Estimates for ideal, clean interfaces

surrogate r²SCAN+rVV10 run on β-Ta2N(11-2-1)/wolframite-type indium niobate (010) interface (remark: this method failed a lab check: work of separation) finished: work of separation W_sep = 2.34 J/m^2
surrogate r²SCAN+rVV10 run on hexagonal titanium(0001)/orthorhombic lead chloride (100) interface (remark: this method failed a lab check: work of separation) finished: work of separation W_sep = 2.21 J/m^2
surrogate r²SCAN+rVV10 run on titanium disilicide (021) [Cmcm]/orthorhombic platinum monogermanide (001) interface finished: work of separation W_sep = 2.23 J/m^2
surrogate r²SCAN+rVV10 run on Pnma Pt3Ge2(001) on P4/nmm Bi2OS2(001) (remark: this method failed a lab check: work of separation) finished: work of separation W_sep = 0.46 J/m^2